Machine-learning estimates, not calculations

AgMg (110)–β-silicon nitride-structured silicon nitride (0001) interface | ML-predicted r2SCAN+rVV10 (remark: this method failed its lab check) | reversible work per unit area to separate the interface into two free surfaces: 1.72 J/m²
mercuric iodide (001) [P42/nmc] with a barium titanate (11-20) [R3m] overlayer | ML-predicted r2SCAN+rVV10 | work per unit area to separate the interface into two free surfaces: 0.32 J/m²
Fm-3m Pt(111) on P6/mmm NdGa2(10-11) | ML-predicted r2SCAN+rVV10 | work per unit area to separate the interface into two free surfaces: 3.94 J/m²
TmAu (110) [Pm-3m] with a ditungsten carbide (010) [Pbcn] overlayer | ML-predicted r2SCAN+rVV10 | work per unit area to separate the interface into two free surfaces: 3.8 J/m²
Ir2Si (001) [Pnma] with a LuMg (100) [Pm-3m] overlayer | ML-predicted r2SCAN+rVV10 | work per unit area to separate the interface into two free surfaces: 4.41 J/m²
Pm-3m MgPd(111) on Pm-3m SrTl(110) | ML-predicted r2SCAN+rVV10 | work per unit area to separate the interface into two free surfaces: 2.06 J/m²
disilicon dinitride oxide (100) [Cmc21] with a TaNi3 (001) [Pmmn] overlayer | ML-predicted r2SCAN+rVV10 (remark: this method failed a lab check: work of separation) | work per unit area to separate the interface into two free surfaces: 2.85 J/m²
tantalum nitride (10-10) [P-62m] with a Zr3Te (110) [I-4] overlayer | ML-predicted r2SCAN+rVV10 | work per unit area to separate the interface into two free surfaces: 4.95 J/m²
P6/mmm LaZn5(0001) on I4/mcm V5Si3(110) | ML-predicted r2SCAN+rVV10 | work per unit area to separate the interface into two free surfaces: 3.38 J/m²
B13C2 (01-12) [R-3m] with an iridium (100) [Fm-3m] overlayer | ML-predicted r2SCAN+rVV10 | work per unit area to separate the interface into two free surfaces: 5.96 J/m²
tantalum digermanide (10-11) [P6222] with an YGa2 (0001) [P6/mmm] overlayer | ML-predicted r2SCAN+rVV10 | work per unit area to separate the interface into two free surfaces: 3.05 J/m²
Pm-3m LaPb3(100) on Pm-3m RuAl(100) | ML-predicted r2SCAN+rVV10 | work per unit area to separate the interface into two free surfaces: 3.56 J/m²
Ge4As2Te7 (0001) [R-3m] with a gallium(II) sulfide (0001) [P63/mmc] overlayer | ML-predicted r2SCAN+rVV10 | work per unit area to separate the interface into two free surfaces: 0.23 J/m²
HfW2 (111) [Fd-3m] with a molybdenum disilicide (110) [I4/mmm] overlayer | ML-predicted r2SCAN+rVV10 | work per unit area to separate the interface into two free surfaces: 5.04 J/m²
Pm-3m ScRh3(110) on Pmc21 AlInN2(010) [wurtzite (10-10)] | ML-predicted r2SCAN+rVV10 (remark: this method failed a lab check: work of separation) | work per unit area to separate the interface into two free surfaces: 3.07 J/m²
Fm-3m Au(111) on R-3c RhF3(0001) | ML-predicted r2SCAN+rVV10 (remark: this method failed a lab check: work of separation) | work per unit area to separate the interface into two free surfaces: 1.32 J/m²